Estimates, from a fitted model

For each compound: ML-estimated highest phonon frequency [cm-1]; ML-estimated linear thermal expansion coefficient [×10⁻⁶ K⁻¹]
BaPO3 (No. 194) is 1072, 14.8